Compound	Symmetry	Case	Functional	Remark	Result
rhombohedral bismuth (Bi)	R$\bar{3}$m	dilute Ir solute	ML-r2SCAN+rVV10	-	heat of solution from its element 1.9 eV
hexagonal Rb$_5$CeTl$_9$Si$_3$Os	P$\bar{6}$	(20$\bar{2}$1) surface plane	an ML model of the study of adsorption in HSE06 (starting from r2SCAN's structures)	-	adsorption energy of OH by HSE06 -1.2 eV
Si0.65625Ge0.34375/Si0.46875Ge0.53125 on Si0.03125Ge0.96875(001)	-	-	ML-HSE06+SOC	this method failed a lab check	electron barrier from the first layer into the second 0.2 eV
triclinic C$_{12}$H$_{19}$Cl$_3$N$_2$O	P1	-	ML-r2SCAN+rVV10	-	mean electron mass 8 m_e
orthorhombic CuGeAsSe	Pmn2$_1$	-	ML-DFT-r2SCAN	-	energy of formation -0.2 eV/atom
Gd2Al15P9PbSe13	P-1	-	ML-DFT-HSE06	-	predicted band gap 1.8 eV
indium zirconium hafnium oxide glass (Zr/(In+Zr+Hf) = 0.12, Hf/(In+Zr+Hf) = 0.1)	-	-	ML-r2SCAN+rVV10	a learned potential made the glass	formation energy -2.3 eV/atom
tin zirconium gallium oxide glass (Zr/(Sn+Zr+Ga) = 0.18, Ga/(Sn+Zr+Ga) = 0.14)	-	-	ML-r2SCAN+rVV10	a learned potential made the glass	density 6.2 g/cm³
hexagonal TaPt$_2$	P6/mmm	(11$\bar{2}$0) surface plane	ML-DFT-r2SCAN	-	work function 5.1 eV
orthorhombic ZrAg$_6$Ga$_6$	Immm	-	ML-DFT-r2SCAN	-	shear modulus 38 GPa
orthorhombic triuranium octoxide (U$_3$O$_8$)	Ama2	U interstitial	ML-r2SCAN with HSE06 band edges	further charges may be stable	transition level above valence band (+1/0) 2.6 eV
Pa-3 PdSb2(100) on P2/c ScTaO4(110)	-	-	ML-r2SCAN+rVV10 with HSE06 band edges	this method failed a lab check	electron barrier 2.2 eV
tetragonal Pr$_4$CuS$_3$	I4/mmm	(110) surface plane	ML-DFT-r2SCAN	-	surface energy 0.8 J/m2
Ge–Si–Te glass (5 at.% Ge, 17 at.% Si and 78 at.% Te)	-	-	ML-r2SCAN+rVV10	a learned potential made the glass	density 5.0 g/cm³
orthorhombic SiSe$_2$(010)/sulvanite-type Cu$_3$VSe$_4$(110)	-	-	ML-r2SCAN+rVV10	this method failed a lab check	work of separation 0.4 J/m²
tetragonal Pd$_2$RhO$_6$	P4$_2$/mnm	-	ML-DFT-r2SCAN	-	shear modulus 84 GPa